Estimated by a model fitted to DFT

| compound | symmetry | system | theory | remark | result |
|---|---|---|---|---|---|
| InGaZnO4 | P2/m | Be in an interstitial position next to N in an interstitial position (Be(i)–N(i)), long-range-ordered alloy | estimated HSE06 | shallow levels aren't counted | transition level below conduction band (+3/+2) 2.16 eV |
| h-BN | - | Sb incorporated on the B sublattice next to the B vacancy (Sb(B)–V(B)) | ML-estimated HSE06 | shallow levels aren't counted | transition level below conduction band (+2/+1) 5.04 eV |
| α-Al2O3 | R-3c | N on O's site next to P on O's site | ML-estimated HSE06 | shallow levels aren't counted | transition level below conduction band (-1/-2) 3.77 eV |
| quartz (SiO2) | P3_221 | Al incorporated on the Si sublattice next to the Si vacancy (Al(Si)–V(Si)) | estimated HSE06 | shallow levels aren't counted | transition level below conduction band (-1/-2) 3.15 eV |